Predictions of a model fitted to DFT.

We ran ML-r²SCAN on Ir in Ni at 500 K and found that its segregation free energy at grain boundaries (ΔF_seg) is -0.21 eV.
We ran ML-r²SCAN on H in Ti at 600 K and found that its segregation free energy at grain boundaries (ΔF_seg) is 0.01 eV.
We ran ML-r²SCAN on Te in Cu at 800 K and found that its segregation free energy at grain boundaries (ΔF_seg) is -0.92 eV.
When Cu with Re in solid solution (450 K) is calculated with ML-r²SCAN, the segregation free energy at grain boundaries (ΔF_seg) is -0.27 eV.
When Pb in Ti at 500 K is calculated with ML-r²SCAN, the segregation free energy at grain boundaries (ΔF_seg) is -0.35 eV.
We ran ML-r²SCAN on Cu with Ge in solid solution (900 K) and found that its segregation free energy at grain boundaries (ΔF_seg) is -0.37 eV.
We ran ML-r²SCAN on Zn in Mo at 600 K and found that its segregation free energy at grain boundaries (ΔF_seg) is -0.55 eV.
When Cu with Sc in solid solution (900 K) is calculated with ML-r²SCAN, the segregation free energy at grain boundaries (ΔF_seg) is -0.78 eV.
When Cu with S in solid solution (750 K) is calculated with ML-r²SCAN, the segregation free energy at grain boundaries (ΔF_seg) is -0.95 eV.
When Br in Mo at 550 K is calculated with ML-r²SCAN, the segregation free energy at grain boundaries (ΔF_seg) is -1.76 eV.
We ran ML-r²SCAN on Ir with Na in solid solution (750 K) and found that its segregation free energy at grain boundaries (ΔF_seg) is -0.90 eV.
When palladium in hexagonal close-packed cobalt at 750 K is calculated with ML-r²SCAN, the segregation free energy at grain boundaries (ΔF_seg) is -0.26 eV.
When Cu with N in solid solution (800 K) is calculated with ML-r²SCAN, the segregation free energy at grain boundaries (ΔF_seg) is -0.57 eV.
We ran ML-r²SCAN on Nb in Pd at 900 K and found that its segregation free energy at grain boundaries (ΔF_seg) is -0.07 eV.
When Pt with In in solid solution (800 K) is calculated with ML-r²SCAN, the segregation free energy at grain boundaries (ΔF_seg) is -0.16 eV.
We ran ML-r²SCAN on Al with Ir in solid solution (800 K) and found that its segregation free energy at grain boundaries (ΔF_seg) is -0.62 eV.
We ran ML-r²SCAN on Pt with As in solid solution (600 K) and found that its segregation free energy at grain boundaries (ΔF_seg) is -0.71 eV.
We ran ML-r²SCAN on Hg in Au at 450 K and found that its segregation free energy at grain boundaries (ΔF_seg) is -0.27 eV.
When Au with Tl in solid solution (750 K) is calculated with ML-r²SCAN, the segregation free energy at grain boundaries (ΔF_seg) is -0.37 eV.
When Ir with N in solid solution (400 K) is calculated with ML-r²SCAN, the segregation free energy at grain boundaries (ΔF_seg) is -1.25 eV.
We ran ML-r²SCAN on In in Ti at 400 K and found that its segregation free energy at grain boundaries (ΔF_seg) is -0.24 eV.
We ran ML-r²SCAN on Ru with Sb in solid solution (450 K) and found that its segregation free energy at grain boundaries (ΔF_seg) is -0.80 eV.
When silicon in hexagonal close-packed cobalt at 600 K is calculated with ML-r²SCAN, the segregation free energy at grain boundaries (ΔF_seg) is -0.26 eV.
We ran ML-r²SCAN on Ir with Mg in solid solution (550 K) and found that its segregation free energy at grain boundaries (ΔF_seg) is -0.42 eV.